Values estimated by a neural network for known or invented materials:

formula	symmetry	case	functional	remark	result
BL Nb2CuS4	-	-	ML-r²SCAN+rVV10	this method failed a lab check	work of separation 0.404 J/m²
ScRu on diamond(111)	-	-	ML-DFT (r2SCAN)	-	interface energy 2.44 J/m²
CdBeGe2N4	I-4	-	ML-DFT (r2SCAN)	-	bulk modulus 184 GPa
CaZr gate on a-ZrO2	-	-	ML-DFT (r2SCAN)	a learned potential made the glass	unrelaxed work of separation 3.50 J/m²
intermetallic La3Mg7In2	R-3m, no. 166	-	ML-DFT (r2SCAN)	-	plasma frequency 2.96 eV
Ti4GeN3	P63/mmc, no. 194	-	ML-DFT (r2SCAN)	-	resistivity at 300 K 31.9 μΩ cm
a-Y0.6Si0.4O1.24N0.31 in contact with gallium nitride	-	-	ML-r²SCAN with hybrid band edges	a learned potential made the glass; this method failed a lab check	electron barrier 2.07 eV
Th(AsO4)Cl	C2/m, no. 12	-	ML-r²SCAN+U	-	shear modulus 31.4 GPa
MgCNi (1 1 0) surface	P4/nmm, no. 129	-	an ML model of the study of adsorption in HSE06 (starting from r²SCAN's structures)	-	adsorption energy of S by HSE06 -1.91 eV
indium aluminum fluoride (InAlF6)	R-3, no. 148	-	ML-DFT (r2SCAN)	-	mean electron effective mass 0.61 electron masses
HfZrO4 (HZO)	Pc, no. 7	-	ML-hybrid DFT (HSE06)	-	electronic permittivity 4.50
Zr3Pd3Al2	P63/mcm	(10-12) surface	ML-DFT (r2SCAN)	-	work function 3.93 eV